# Machine-learning estimates

## glassy Si0.84Hf0.13Y0.03O1.7N0.19
an ML model of a learned potential results
density: 2.95 g/cm³

## glassy Se29S25As24Ge22
an ML model of a learned potential results
density: 3.70 g/cm³

## glassy SiO2–MgO–Ta2O5 (47.6 mol% SiO2, 46.6 mol% MgO, 5.8 mol% Ta2O5)
an ML model of a learned potential results
density: 3.37 g/cm³

## amorphous Si65La27Y8 oxynitride with 20% N
an ML model of a learned potential results
density: 3.96 g/cm³

## amorphous Ge96Sc4 oxide
an ML model of a learned potential results
density: 3.15 g/cm³

## glassy As44Se27Si15S14
an ML model of a learned potential results
density: 3.49 g/cm³

## glassy Te39Ge32Si23Se6
an ML model of a learned potential results
density: 4.58 g/cm³

## amorphous Al52Ta28As20 oxide
an ML model of a learned potential results
density: 4.56 g/cm³

## amorphous Ta70Si24Ti6 oxynitride with 23% N
an ML model of a learned potential results
density: 5.92 g/cm³

## amorphous Ti49Ta42Si9 oxide
an ML model of a learned potential results
density: 5.21 g/cm³

## glassy Te71Si15S14
an ML model of a learned potential results
density: 4.70 g/cm³

## glassy Y0.45Si0.35Ti0.2O1.34N0.29
an ML model of a learned potential results
density: 4.17 g/cm³

## glassy Si0.89Y0.11O1.27N0.45
an ML model of a learned potential results
density: 2.80 g/cm³

## glassy Se73Sb27
an ML model of a learned potential results
density: 5.01 g/cm³

## amorphous Sb14Ge13Al9S64
an ML model of a learned potential results
density: 3.03 g/cm³

## glassy La2O3–SiO2–TiO2 (44.9 mol% La2O3, 43.5 mol% SiO2, 11.6 mol% TiO2)
an ML model of a learned potential results
density: 5.14 g/cm³

## amorphous As67Y33 oxynitride with 12% N
an ML model of a learned potential results
density: 4.43 g/cm³

## glassy Si0.6Ta0.31Al0.09O1.59N0.35
an ML model of a learned potential results
density: 4.06 g/cm³

## glassy Al2O3–Ta2O5–SiO2 (56 mol% Al2O3, 27.5 mol% Ta2O5, 16.5 mol% SiO2)
an ML model of a learned potential results
density: 4.57 g/cm³

## amorphous As35Ge16Sb11Si28Se10
an ML model of a learned potential results
density: 4.48 g/cm³

## glassy Se55As17Te17Sb11
an ML model of a learned potential results
density: 4.82 g/cm³

## amorphous Al77Sr13Si10 oxide
an ML model of a learned potential results
density: 3.08 g/cm³

## glassy Se45As44Ga11
an ML model of a learned potential results
density: 4.47 g/cm³

## amorphous Ge14Sb13Te73
an ML model of a learned potential results
density: 5.68 g/cm³